BL GeSeS; ML-r2SCAN+rVV10 (remark: this method failed a lab check); work of separation 0.246 J/m²